Estimates only: a machine-learned model predicted what each named method would give, and no value below is a calculation or measurement. Some random noise has been added.

Method: ML-estimated HSE06; property: pair dissociation energy (energy needed to split the neutral pair into isolated neutral defects); structure: bulk 2H-WS2 with P occupying one S site sitting right next to interstitial C; value: about 0.6 eV.
The ML-estimated HSE06 result for the pair binding energy (energy of the isolated neutral defects minus that of the neutral pair) of interstitial Pt next to B at a site normally held by Zn in ZnS (F-43m) is 1.93 eV.
If ML-estimated HSE06 is used for Ge containing the Nb_Ge substitutional defect and a single Sn atom replacing Ge as nearest neighbours, the resulting neutral complex binding energy is 0.5 eV.
The ML-estimated r2SCAN value of the interface segregation energy for an extra Ni atom between lattice sites placed at the Yb3Ge5-on-Ge(111) interface (remark: an idealized interface) is about -1.6 eV.
The entry for a vacancy whose nearest neighbours include four Zn in Ge (Fd-3m) after capturing interstitial Hf records the ML-estimated HSE06 neutral-interstitial binding energy as about 2.19 eV.
Checked the ML-estimated HSE06 pair binding energy (neutral charge states, negative if unbound) for the 1NN complex of substitutional Li on the C site with a single Pd atom replacing C in C and got about 6.86 eV.
The ML-estimated HSE06 binding energy of the added interstitial for a single Ta interstitial held at a cluster of two Se substituted next to a vacancy in Si (Fd-3m) (remark: all defects neutral) is 1.4 eV.
